Estimates for ideal, clean interfaces

Pm-3m NdCd(111) on R-3m B13C2(0001) by ML-predicted r2SCAN+rVV10 → interfacial work of separation 3.89 J m-2
I4/mmm TiAl3(101) on P6322 Ni3N(10-11) by ML-predicted r2SCAN+rVV10 → interfacial work of separation 4.56 J m-2
Fm-3m LaMg3(111) on Fm-3m PtIn2(111) by ML-predicted r2SCAN+rVV10 → interfacial work of separation 1.98 J m-2
film of NdB₆(111) on Sn(101) by ML-predicted r2SCAN+rVV10 → interfacial work of separation 0.98 J m-2
P21/m TaSe3(001) on P-3m1 La2O3(0001) by ML-predicted r2SCAN+rVV10 (remark: this method failed a lab check: work of separation) → interfacial work of separation 0.49 J m-2
Fm-3m TiN(100) on I-4 Ni3P(110) by ML-predicted r2SCAN+rVV10 → interfacial work of separation 2.5 J m-2
film of Ti₃AlC₂(0001) on SrMg₂N₂(0001) by ML-predicted r2SCAN+rVV10 (remark: this method failed a lab check: work of separation) → interfacial work of separation 1.3 J m-2
Pm-3n Nb3Pt(111) on P-3m1 SrMg2N2(0001) by ML-predicted r2SCAN+rVV10 (remark: this method failed a lab check: work of separation) → interfacial work of separation 3.07 J m-2
film of LaSn₃(110) on Pt₅Se₄(001) by ML-predicted r2SCAN+rVV10 → interfacial work of separation 1.85 J m-2
film of LaOS(110) on Mg₂SiO₄(100) by ML-predicted r2SCAN+rVV10 → interfacial work of separation 1.36 J m-2
film of Mo₃B₂(110) on SrMg₂Bi₂(0001) by ML-predicted r2SCAN+rVV10 (remark: this method failed a lab check: work of separation) → interfacial work of separation 1.93 J m-2
film of CsCuO(110) on Tl₂PtCl₆(111) by ML-predicted r2SCAN+rVV10 → interfacial work of separation 0.46 J m-2
film of Ta(110) on ZnAs(001) by ML-predicted r2SCAN+rVV10 (remark: this method failed a lab check: work of separation) → interfacial work of separation 2.68 J m-2
film of Pt₃Ge₂(100) on Ir(110) by ML-predicted r2SCAN+rVV10 → interfacial work of separation 4.16 J m-2
film of SrTl(111) on cubic CdS(110) by ML-predicted r2SCAN+rVV10 (remark: this method failed a lab check: work of separation) → interfacial work of separation 1.11 J m-2
film of SnNb₂O₆(100) on BaMg₂Sb₂(0001) by ML-predicted r2SCAN+rVV10 → interfacial work of separation 0.54 J m-2